Estimates for ideal, clean interfaces

surrogate r2SCAN+rVV10 gives monoclinic CuAl(001) on a β-PbF2(110) substrate (remark: this method failed a lab check: work of separation) a work of interfacial separation of 1.03 J/m2. surrogate r2SCAN+rVV10 gives rhombohedral PdCoO2(01-12) on a tetragonal Cu2ZnGeSe4(101) substrate (remark: this method failed a lab check: work of separation) a work of interfacial separation of 1.24 J/m2.